Surrogate-model predictions

Ti₅Si₄(100) (P4₁2₁2)/Mo₃Si(111) (Pm3̄n) interface by ML-predicted r2SCAN+rVV10 → interface separation energy 4.81 J/m²
Ti₃Al(101̄0) (P6₃/mmc)/Cu(111) (Fm3̄m) interface by ML-predicted r2SCAN+rVV10 → interface separation energy 3.62 J/m²